Machine-learning estimates, not calculations

With ML-estimated HSE06, we obtain for a complex of Cl substituting for C and substitutional N on the C sublattice in 4H-SiC in P63mc a neutral complex dissociation energy of 1.12 eV.

Calculations on a nearest-neighbor pair of F replacing an O atom and Be in place of one Hf atom in monoclinic HfO2 in P21/c with ML-estimated HSE06 yield a binding energy for E_F pinned at the conduction band's bottom of 0.97 eV.

With estimated HSE06, we obtain for the Ga-on-As substitution paired with Sb substituting for Ga at nearest-neighbour distance in zinc-blende GaAs in F-43m (remark: shallow levels aren't counted) a position of the +1/0 level above the VBM of 0.12 eV.

Calculations on interstitial Ga in charge state +3 in ZrO2 (tetragonal) with ML-predicted r2SCAN yield a migration barrier of 1.65 eV.

With ML-estimated HSE06, we obtain for the nearest-neighbour configuration of a single H interstitial and P substituting for Al in alpha-Al2O3 in R-3c a pair binding energy at total charge +3 of -0.55 eV.

With ML-estimated r2SCAN, we obtain for the -1 state of the interstitial N atom in Hf0.5Zr0.5O2 in hafnia's polar orthorhombic form, with Hf and Zr in alternate (001) planes a migration barrier of 1.07 eV.

Calculations on Mg occupying one Al site as a nearest neighbour of a single N interstitial in wurtzite AlN in P63mc with ML-HSE06 (remark: shallow levels aren't counted) yield a position of the -2/-4 level above the VBM of 5.42 eV.

Calculations on a nearest-neighbor pair of a Na atom occupying a Ga site and Lu in place of one Ga atom in beta-Ga2O3 with surrogate HSE06 yield a binding energy of the +1 complex of 0.22 eV.

With ML-HSE06, we obtain for a single Li interstitial and interstitial H side by side in wurtzite GaN in P63mc a binding energy (positive if they attract) (H_i(+1) + Li_i(+1) → H_i–Li_i(+2)) of -0.23 eV.

With ML-HSE06, we obtain for molybdenum replacing an indium atom next to a Ni_i interstitial in cubic In2O3 a binding energy at E_F = the host's own trapped hole's level of -3.02 eV.

Calculations on a complex of Se on the O sublattice and Ga substituting for O at nearest-neighbour separation in rutile TiO2 in P42/mnm with surrogate HSE06 (remark: shallow levels aren't counted) yield a position of the +1/0 level above the VBM of 2.42 eV.

With surrogate HSE06, we obtain for the nearest-neighbour pair of B at a site normally held by Hf and Ge occupying one Si site in HfSiO4 in I41/amd an energy gain upon B_Hf(-1) + Ge_Si(0) → B_Hf–Ge_Si(-1) of 0.5 eV.